Surrogate-model predictions

When P4/nmm SrTiN2(001) on Pm-3m KTaO3(110) is calculated with ML-predicted r2SCAN+rVV10, the ideal work of separation (W<sub>sep</sub>) is 0.93 J m⁻².
We ran ML-predicted r2SCAN+rVV10 on Mo(110) with an IrGe<sub>4</sub>(0001) overlayer and found that its ideal work of separation (W<sub>sep</sub>) is 3.84 J m⁻².
When TiAl<sub>3</sub>(101) with a LiTl(100) overlayer is calculated with ML-predicted r2SCAN+rVV10, the ideal work of separation (W<sub>sep</sub>) is 1.89 J m⁻².
We ran ML-predicted r2SCAN+rVV10 on SnO<sub>2</sub>(100) with a TiSi(001) overlayer (remark: this method failed a lab check: work of separation) and found that its ideal work of separation (W<sub>sep</sub>) is 2.17 J m⁻².
We ran ML-predicted r2SCAN+rVV10 on Sc<sub>5</sub>Ge<sub>3</sub>(10-10) with a Zr<sub>5</sub>Si<sub>3</sub>(10-11) overlayer and found that its ideal work of separation (W<sub>sep</sub>) is 2.98 J m⁻².
When Ti<sub>2</sub>GaC(0001) with a LuRh<sub>2</sub>(111) overlayer is calculated with ML-predicted r2SCAN+rVV10, the ideal work of separation (W<sub>sep</sub>) is 5.31 J m⁻².
We ran ML-predicted r2SCAN+rVV10 on Li<sub>2</sub>O(111) with a Sb(0001) overlayer (remark: this method failed a lab check: work of separation) and found that its ideal work of separation (W<sub>sep</sub>) is 0.29 J m⁻².
We ran ML-predicted r2SCAN+rVV10 on I4/mcm Ni2B(101) on Fm-3m BaO(100) (remark: this method failed a lab check: work of separation) and found that its ideal work of separation (W<sub>sep</sub>) is 1.44 J m⁻².
When R-3m PtCoO2(01-12) on F-43m LiZnN(110) is calculated with ML-predicted r2SCAN+rVV10 (remark: this method failed a lab check: work of separation), the ideal work of separation (W<sub>sep</sub>) is 1.22 J m⁻².
When HfH<sub>2</sub>(101) with a TiTe<sub>2</sub>(0001) overlayer is calculated with ML-predicted r2SCAN+rVV10, the ideal work of separation (W<sub>sep</sub>) is 0.81 J m⁻².
We ran ML-predicted r2SCAN+rVV10 on FeSn(20-21) with a Ti(10-11) overlayer and found that its ideal work of separation (W<sub>sep</sub>) is 3.49 J m⁻².
We ran ML-predicted r2SCAN+rVV10 on Ni<sub>3</sub>P(110) with a ZrAl<sub>3</sub>(001) overlayer and found that its ideal work of separation (W<sub>sep</sub>) is 3.14 J m⁻².
We ran ML-predicted r2SCAN+rVV10 on Sc<sub>3</sub>InN(100) with a NbPd<sub>3</sub>(001) overlayer and found that its ideal work of separation (W<sub>sep</sub>) is 3.56 J m⁻².
We ran ML-predicted r2SCAN+rVV10 on Ru(0001) on YF3(111) (β-YF3 structure) (remark: this method failed a lab check: a work of adhesion's change between two substrates) and found that its separation work is 0.71 J m⁻².
When HfH<sub>2</sub>(112) with a NiSi(011) overlayer is calculated with ML-predicted r2SCAN+rVV10, the ideal work of separation (W<sub>sep</sub>) is 3.41 J m⁻².
When Fm-3m NaH(100) on I-42m Cu2ZnGeS4(001) is calculated with ML-predicted r2SCAN+rVV10, the ideal work of separation (W<sub>sep</sub>) is 0.74 J m⁻².